Estimated by a model fitted to DFT

| Compound | System | Method | Remark | Result |
|---|---|---|---|---|
| α-quartz SiO2 | interstitial N directly beside a single Cu interstitial | surrogate HSE06 | shallow levels aren't counted | CBM-referenced depth of ε(+3/+2) 7.72 eV |
| diamond cubic Si | complex of an Ag substitutional and an interstitial vanadium atom | ML-predicted HSE06 | shallow levels aren't counted | (0/+) defect level below the bottom of the conduction band 0.84 eV |
| cubic diamond (C) | Zn on the C site beside Be in place of one C atom | ML-HSE06 | shallow levels aren't counted | energy of the 0/-1 transition below the conduction band bottom 3.26 eV |
| c-BN | complex of one Li atom in an interstitial position and Mn at a site normally held by B at nearest-neighbour separation | ML-HSE06 | shallow levels aren't counted | 0/-1 thermodynamic level below the CBM 0.41 eV |
| cubic GaAs | In atom occupying a Ga site next to K at a Ga site | ML-HSE06 | shallow levels aren't counted | -1/-2 thermodynamic level below the CBM 0.76 eV |
| crystalline InGaZnO4, with Ga and Zn ordered in rows | 1NN complex of P at a site normally held by In with Ba substituting for Ga | surrogate HSE06 | shallow levels aren't counted | ε(+2/+1) measured down from the conduction band edge 2.22 eV |
| hafnon (HfSiO4) | nearest-neighbour pair of As substituting for O and the N_i defect | estimated HSE06 | shallow levels aren't counted | ε(+4/+2) measured down from the conduction band edge 5.6 eV |
| corundum (Al2O3) | one Li atom in place of a host Al atom with one C atom in place of a host O atom as its nearest neighbour | ML-estimated HSE06 | shallow levels aren't counted | energy of the -3/-4 transition below the conduction band bottom 2.55 eV |